Estimates, from a fitted model

# ML-estimated volume per atom [Å^3]; ML-estimated bulk modulus B [GPa]
BaBe₀.₇₅Cu₀.₂₅H₄O₄, 10.13 39.2
Co₂.₉₂Ga₀.₀₈Se₄, 16.74 88
Nd₈Br₇O₄ (C2/m, No. 12), 25.1 37.7
Na₃K₃V₂F₁₂, 14.62 41.7
TlAs4IO6, 18.75 26.8
Tl₄Bi₂Se₅, 29.5 30.0
K₂Cu₂P₂O₇F₂, 13.51 48.9
Nb₂Co, 15.48 202
Sc₂As₃H₃O₉, 13.18 38.6
RbTbCdS₃, 26.8 33.2
Eu₅Ni₄, 24.9 34.9
Y₃Nb₄Ge₂Cl₅O₁₆, 15.57 79
CuSiH₄BrClO₅, 12.13 31.0
LaCd2 (Fd-3m), 26.5 48.8
Sr₂PHO₅, 12.86 72
I₂AsH₈F₅, 15.13 9.3
NiN3 (Im-3), 10.30 83
La₂S₃F₁₆, 15.24 22.4
Mg₆NiO₈, 9.53 155
Cl₄O₇, 17.40 10.7
Cs₀.₉₈Rb₀.₀₂SnI₃, 45.4 14.7
K₁.₅Na₀.₅AuF₅, 16.20 26.1
Ca₆Mg₃Ge₆Hg₂O₂₃, 13.54 94
Li₀.₉₆Na₂Rb₀.₀₄AlF₆, 10.89 57